Ge/In<sub>0.6875</sub>Ga<sub>0.3125</sub>P grown on Si<sub>0.84375</sub>Ge<sub>0.15625</sub>(110); ML-HSE06+SOC (remark: this method failed a lab check); conduction band offset of In<sub>0.6875</sub>Ga<sub>0.3125</sub>P with respect to Ge 0.02 eV
amorphous Ga12C7Si11Se70; ML-hybrid DFT (HSE06) (remark: a learned potential made the glass); predicted E<sub>g</sub> excluding tail states 2.23 eV
(111)-oriented Sc<sub>2</sub>CoS<sub>4</sub> surface (Fd-3m, no. 227); ML-r2SCAN+rVV10; ionisation energy 4.94 eV
CrGa<sub>3</sub>O<sub>6</sub> (R3, no. 146); ML-r2SCAN+U (remark: without LO-TO splitting); highest Γ-point phonon frequency 690 1/cm
RhGa<sub>4</sub>Sc<sub>4</sub>Hf<sub>5</sub> (P4<sub>2</sub>/mmc, no. 131); ML-r2SCAN, quasi-harmonic to first order; r²SCAN orientation-averaged coefficient of linear thermal expansion at room temperature 9.4 ppm/°C
a-Ta<sub>0.53</sub>Te<sub>0.47</sub>O<sub>2.265</sub>; ML-DFT (r2SCAN) (remark: a learned potential made the glass); total dielectric constant (electronic + ionic) 21.1
NpSc<sub>3</sub>K<sub>3</sub>Te<sub>8</sub> (R-3m, no. 166), Te-site I (ITe); ML-r2SCAN+rVV10 with HSE06 band edges (remark: further charges may be stable); ε(0/-) − E<sub>v</sub> 1.52 eV
CoNaCs<sub>3</sub>O<sub>6</sub> (R-3c, no. 167); ML-hybrid DFT (HSE06); predicted bandgap 1.77 eV
ScRe<sub>2</sub>/Si(001) stack, with segregated Mg; ML-DFT (r2SCAN); interfacial energy γ 0.37 J m⁻²
a-Si<sub>0.51</sub>Pb<sub>0.41</sub>Nb<sub>0.08</sub>O<sub>1.63</sub>; ML-r2SCAN+rVV10 (remark: a learned potential made the glass); formation energy -2.45 eV atom⁻¹
InCrF4 (C2/m), at 300 K; ML-r2SCAN+U+rVV10; isotopically pure κ<sub>ph</sub> 2.06 W/(m·K)
NaSbO<sub>3</sub>/BaSnO<sub>3</sub> grown on PrScO<sub>3</sub>(001); an ML model of a dielectric-dependent hybrid+SOC (remark: this method failed a lab check); conduction band offset of BaSnO<sub>3</sub> with respect to NaSbO<sub>3</sub> 0.78 eV